Approximate values: calculated results with some random noise added.

The predicted electron barrier from the lower sheet into the upper for the WSSe/MoS₂ vdW heterojunction, using approximate r2SCAN+rVV10 with HSE06 band edges, is 0.77 eV.
Note on the ScOBr/SnSe₂ vdW heterojunction: electron barrier from the lower sheet into the upper with approximate r2SCAN+rVV10 with HSE06 band edges is 2.1 eV.
[approximate r2SCAN+rVV10 with HSE06 band edges] The electron barrier from the lower sheet into the upper for the GeS/SnSb₂Te₄ vdW heterojunction is 0.9 eV.
The approximate r2SCAN+rVV10 with HSE06 band edges value of the electron barrier from the lower sheet into the upper for the PbI₂/MoSe₂ vdW heterojunction is -0.7 eV.
Note that the approximate r2SCAN+rVV10 with HSE06 band edges electron barrier from the lower sheet into the upper for the PtTe₂/HfS₂ vdW heterojunction (remark: unreliable, as it has next to no gap) is 1.08 eV.
At the approximate r2SCAN+rVV10 with HSE06 band edges level, the electron barrier from the lower sheet into the upper for the MoTeS/phosphorene vdW heterojunction is about -0.42 eV.
The electron barrier from the lower sheet into the upper that approximate r2SCAN+rVV10 with HSE06 band edges assigns to the CaFI/MoTe₂ vdW heterojunction is 1.57 eV.
Based on approximate r2SCAN+rVV10 with HSE06 band edges, the electron barrier from the lower sheet into the upper for HfNCl on BiITe is estimated at 0.76 eV.
According to approximate r2SCAN+rVV10 with HSE06 band edges, the electron barrier from the lower sheet into the upper for PdS2 on MoSeTe equals -0.37 eV.
We report the approximate r2SCAN+rVV10 with HSE06 band edges electron barrier from the lower sheet into the upper for the PtSe₂/Sb₂Te₃ vdW heterojunction as about 0.64 eV.
With approximate r2SCAN+rVV10 with HSE06 band edges, the electron barrier from the lower sheet into the upper for the PbFI/WSe₂ vdW heterojunction is about -0.77 eV.
